Estimated by a model fitted to DFT

| compound | functional | remark | W_sep [J m⁻²] |
|---|---|---|---|
| trigonal BaZnO2 (10-10)/zircon-type ZrSiO4 (100) | ML-r²SCAN+rVV10 | - | 1.44 |
| fluorite-type NiSi2 (111)/orthorhombic BaAu2P4 (001) | ML-r²SCAN+rVV10 | this method failed a lab check: work of separation | 1.61 |
| hexagonal Cd (0001)/trigonal Ac2O3 (0001) | ML-r²SCAN+rVV10 | this method failed a lab check: work of separation | 0.69 |
| Fm-3m Ni(110) on P21/m TaSe3(001) | ML-r²SCAN+rVV10 | - | 2.39 |
| Sb (0001)/NbB (010) (CrB type) stack | ML-r²SCAN+rVV10 | this method has passed no lab check, and failed one on pairs that react | 2.14 |
| ferroelectric orthorhombic HfO2 (100)/rock-salt TbN (100) | ML-r²SCAN+rVV10 | - | 1.93 |
| trigonal SrZn2As2 (0001)/monoclinic Ba2Bi2O5 (10-1) | ML-r²SCAN+rVV10 | - | 0.81 |
| Mo (110)/TiSi2 (010) (C54 structure) stack | ML-r²SCAN+rVV10 | this method has passed no lab check, and failed one on pairs that react | 4.23 |
| β-W (100)/CsCl-type NdHg (110) | ML-r²SCAN+rVV10 | - | 3.09 |
| orthorhombic Nb3B4 (001)/cubic ErAuSn (110) | ML-r²SCAN+rVV10 | this method failed a lab check: work of separation | 3.08 |
| I4/mcm Ta2Si(101) on I-42d CuAlS2(101) | ML-r²SCAN+rVV10 | this method failed a lab check: work of separation | 2.04 |
| tetragonal Pd4Se (001)/bcc Cs (110) | ML-r²SCAN+rVV10 | - | 1.42 |
| fcc Pt (110)/perovskite CaSnO3 (010) | ML-r²SCAN+rVV10 | this method failed a lab check: work of separation | 1.94 |
| P42/mnm MgH2(100) on Pnma SrH2(100) | ML-r²SCAN+rVV10 | - | 0.73 |
| hexagonal CdSe (11-20)/tetragonal Sr2TiO4 (110) | ML-r²SCAN+rVV10 | - | 0.64 |
| cubic LaNi2 (111)/cubic ScPdSb (110) | ML-r²SCAN+rVV10 | this method failed a lab check: work of separation | 2.19 |
| P6/mmm YGa2(0001) on P4mm BaTiO3(110) | ML-r²SCAN+rVV10 | this method failed a lab check: work of separation | 2.05 |
| tetragonal Sr4As2O (001)/hexagonal WSe2 (0001) | ML-r²SCAN+rVV10 | - | 0.48 |
| hexagonal V2AlC (0001)/spinel ZnCr2O4 (111) | ML-r²SCAN+rVV10 | this method failed a lab check: work of separation | 2.94 |
| Ba (110)/Hf-terminated HfB2 (0001) (aluminium diboride type) stack | ML-r²SCAN+rVV10 | this method has passed no lab check, and failed one on pairs that react | 1.8 |
| hexagonal Nb3S4 (10-10)/tetragonal V3B2 (110) | ML-r²SCAN+rVV10 | - | 3.15 |
| hexagonal Zr (10-10)/α-Ta (100) | ML-r²SCAN+rVV10 | - | 4.21 |
| Sb(0001) on MoSi2(101) (molybdenum disilicide structure) | ML-r²SCAN+rVV10 | this method has passed no lab check, and failed one on pairs that react | 1.2 |
| cubic Ti2C (111)/tetragonal Ti2N (110) | ML-r²SCAN+rVV10 | - | 4.21 |
| cubic ZrN (100)/cubic PbTiO3 (110) | ML-r²SCAN+rVV10 | this method failed a lab check: work of separation | 2.11 |
| Pmmn Ag3Sn(001) on P213 RhSi(111) | ML-r²SCAN+rVV10 | - | 2.33 |
| fcc Ac (111)/hexagonal Al5C3N (0001) | ML-r²SCAN+rVV10 | this method failed a lab check: work of separation | 1.17 |
| Pm-3m RbGeI3(100) on P4/nmm PbBrF(001) | ML-r²SCAN+rVV10 | - | 0.2 |
| orthorhombic YGe (010)/pyrite-type PdAs2 (110) | ML-r²SCAN+rVV10 | - | 2.18 |
| monoclinic BaBiO3 (010)/cubic BN (110) | ML-r²SCAN+rVV10 | - | 1.95 |
| face-centered cubic Ni (110)/orthorhombic ZnSiN2 (010) | ML-r²SCAN+rVV10 | this method failed a lab check: work of separation | 2.51 |
| cubic ZrRh3 (111)/orthorhombic Al2TiO5 (010) | ML-r²SCAN+rVV10 | this method failed a lab check: work of separation | 1.55 |